ML estimates for real and hypothetical materials (not calculations)

[ML-DD-RSH-CAM] barium fluoride (BaF₂) [No. 136], V_{F} defect (remark: further charges may be stable): transition level ε(0/+) measured from the VBM = 8.4 eV